Rough figures, taken from calculations and perturbed at random

monoclinic HfO2 (P21/c), Sn on Hf's site next to Ta on Hf's site | approximate HSE (remark: some electrons of Sn_Hf–Ta_Hf(-3) may be the host's own) | binding energy Eb for Fermi energy at the conduction band edge (positive = bound) 0.02 eV
diamond-cubic Ge (Fd-3m), N–vacancy pair (V_Ge–N_Ge) | approximate HSE | binding energy Eb for (N_Ge–V_Ge)²⁻ formed from N_Ge⁰ + V_Ge²⁻ (positive = bound) 2.04 eV
ZnGaInO4 (P2/m), Zn-Ga pair (Zn_Ga–Ga_Zn), alloy with ordered site occupancy | approximate HSE | binding energy Eb for Fermi energy at the conduction band edge (positive = bound) 0.41 eV
BN (F-43m), Si-Be pair (Si_B–Be_B) | approximate HSE | binding energy Eb for Fermi energy at the conduction band edge (positive = bound) 1.05 eV
monoclinic ZrO2, F-Mg pair (F_i–Mg_Zr) | approximate HSE (remark: Mg_Zr–F_i(-1) can rearrange into a lower defect; Mg_Zr–F_i can rearrange into a lower defect; F_i can rearrange into a lower defect) | binding energy Eb for (Mg_Zr–F_i)⁻ formed from Mg_Zr⁰ + F_i⁻ (positive = bound) 1.57 eV
wurtzite GaN, vacancy-Be pair (V_Ga–Be_Ga) | approximate HSE (remark: Be_Ga–v_Ga can rearrange into a lower defect) | binding energy Eb for (Be_Ga–V_Ga)²⁻ formed from Be_Ga⁻ + V_Ga⁻ (positive = bound) 0.17 eV
wurtzite AlN, Zn-Ga pair (Zn_Al–Ga_Al) | approximate HSE | binding energy Eb for neutral pair from neutral constituents (positive = bound) -0.23 eV
4H-SiC (P63mc), vacancy-As pair (V_C–As_Si) | approximate HSE | binding energy Eb for (As_Si–V_C)⁺ formed from As_Si⁺ + V_C⁰ (positive = bound) 1.56 eV
wurtzite ZnO (P63mc), Cl on O's site next to a vacancy of Zn | approximate HSE | binding energy Eb for (Cl_O–V_Zn)⁺ formed from Cl_O⁺ + V_Zn⁰ (positive = bound) 1.03 eV
wurtzite BeO (P63mc), vacancy of Be next to a vacancy of O | approximate HSE | binding energy Eb for (V_Be–V_O)²⁺ formed from V_Be⁰ + V_O²⁺ (positive = bound) 1.67 eV
α-Al2O3 (R-3c), Ga on Al's site next to a vacancy of Al | approximate HSE (remark: Ga_Al–v_Al(+1) can rearrange into a lower defect; Ga_Al–v_Al can rearrange into a lower defect; the host may rearrange around v_Al(+1); v_Al can rearrange into a lower defect) | binding energy Eb for (Ga_Al–V_Al)⁺ formed from Ga_Al⁰ + V_Al⁺ (positive = bound) 0.05 eV
cubic Y2O3 (Ia-3), Al on Y's site next to a vacancy of O | approximate HSE | binding energy Eb for (Al_Y–V_O)⁰ formed from Al_Y⁰ + V_O⁰ (positive = bound) 0.65 eV
alpha-quartz SiO2 (P3221), C on Si's site next to Mg on Si's site | approximate HSE (remark: C_Si–Mg_Si can rearrange into a lower defect) | binding energy Eb for (C_Si–Mg_Si)²⁻ formed from C_Si⁰ + Mg_Si²⁻ (positive = bound) 1.4 eV
zinc blende SiGe (F-43m), vacancy-B pair (V_Ge–B_Si), alloy with ordered site occupancy | approximate HSE (remark: B_Si–v_Ge(-1) can rearrange into a lower defect; B_Si(-1) can rearrange into a lower defect; v_Ge(0) can rearrange into a lower defect) | binding energy Eb for (B_Si–V_Ge)⁻ formed from B_Si⁻ + V_Ge⁰ (positive = bound) 0.07 eV
β-Si3N4 (P63/m), O-P pair (O_i–P_Si) | approximate HSE (remark: the host may rearrange around O_i(-2)) | binding energy Eb for Fermi energy at mid-gap (positive = bound) 1.65 eV
rutile (TiO2), vacancy-F pair (V_Ti–F_O) | approximate HSE (remark: sensitive to the host's soft mode; F_O–v_Ti can rearrange into a lower defect) | binding energy Eb for (F_O–V_Ti)³⁻ formed from F_O⁺ + V_Ti⁴⁻ (positive = bound) -0.18 eV
A-La2O3, vacancy-Ge pair (V_La–Ge_La) | approximate HSE (remark: Ge_La–v_La can rearrange into a lower defect) | binding energy Eb for (Ge_La–V_La)²⁻ formed from Ge_La⁺ + V_La³⁻ (positive = bound) 0.76 eV
tungstenite (WS2) (P63/mmc), vacancy-N pair (V_W–N_S) | approximate HSE | binding energy Eb for (N_S–V_W)⁻ formed from N_S⁻ + V_W⁰ (positive = bound) -0.03 eV
HfZrO4 (Pc), Y on Zr's site next to a vacancy of O, an ordered alloy | approximate HSE | binding energy Eb for neutral pair from neutral constituents (positive = bound) 3.85 eV
c-In2O3, Si-Ga pair (Si_In–Ga_In) | approximate HSE | binding energy Eb for neutral pair from neutral constituents (positive = bound) 0.19 eV
zinc-blende ZnS (F-43m), Cl on S's site next to a vacancy of S | approximate HSE | binding energy Eb for (Cl_S–V_S)⁺ formed from Cl_S⁺ + V_S⁰ (positive = bound) 0.02 eV
2H-MoS2, F-Cl pair (F_S–Cl_S) | approximate HSE | binding energy Eb for Fermi energy at the conduction band edge (positive = bound) 0.32 eV
zinc-blende GaAs (F-43m), O on As's site next to interstitial H | approximate HSE | binding energy Eb for (O_As–H_i)²⁺ formed from O_As⁺ + H_i⁺ (positive = bound) 0.98 eV
rutile GeO2 (P42/mnm), Si-Si pair (Si_Ge–Si_Ge) | approximate HSE | binding energy Eb for (Si_Ge–Si_Ge)⁰ formed from Si_Ge⁰ + Si_Ge⁰ (positive = bound) -0.05 eV
beta-Ga2O3 (C2/m), Zn-Hf pair (Zn_Ga–Hf_Ga) | approximate HSE | binding energy Eb for (Hf_Ga–Zn_Ga)⁰ formed from Hf_Ga⁺ + Zn_Ga⁻ (positive = bound) 0.08 eV
c-Si, N-B pair (N_Si–B_Si) | approximate HSE | binding energy Eb for (B_Si–N_Si)⁰ formed from B_Si⁻ + N_Si⁺ (positive = bound) 0.55 eV
CaF2 (Fm-3m), La on Ca's site next to a vacancy of F | approximate HSE (remark: La_Ca–v_F(+2) is lower with its parts further apart) | binding energy Eb for (La_Ca–V_F)²⁺ formed from La_Ca⁺ + V_F⁺ (positive = bound) -0.55 eV
zinc blende InP (F-43m), H-Sn pair (H_i–Sn_In) | approximate HSE | binding energy Eb for (Sn_In–H_i)⁰ formed from Sn_In⁺ + H_i⁻ (positive = bound) 1.23 eV